| crystal | method | remark | density [g cm⁻³] |
|---|---|---|---|
| amorphous Ni78N22 | ML-DFT (r2SCAN) | a learned potential made the glass | 7.9 |